formula; functional; remark; electron barrier [eV]
AuSn–AlN(10-10) interface; ML-r2SCAN with HSE06 band edges; this method failed a lab check; 2.72